Surrogate-model predictions:

Formula & Theory & Remark & Electron barrier [eV] \\
\hline
monolayer GaTe on Cd(10-10) & ML-r²SCAN+rVV10 with HSE06 band edges & this method failed a lab check & 0.53 \\